{"formula": "MnZnF6", "sg": "R-3", "case": "at 300 K", "xc": "ML-DFT-r2SCAN", "isotopically pure lattice thermal conductivity [W/(m K)]": 5.9}
{"formula": "tetragonal Al1 Co2 Sb1 Ti2", "sg": "I-42d", "case": "300 K", "xc": "ML-DFT-r2SCAN", "isotopically pure lattice thermal conductivity [W/(m K)]": 16.1}
{"formula": "monoclinic F6 Pt1 Sn1", "sg": "C2/m", "case": "300 K", "xc": "ML-r²SCAN+rVV10", "isotopically pure lattice thermal conductivity [W/(m K)]": 2.74}
{"formula": "orthorhombic Cd2 Cu1 O3", "sg": "Imm2", "xc": "ML-DFT-r2SCAN", "mean lattice thermal conductivity with one isotope of each element at 300 K by the Boltzmann equation in r2SCAN [W/(m K)]": 9.3}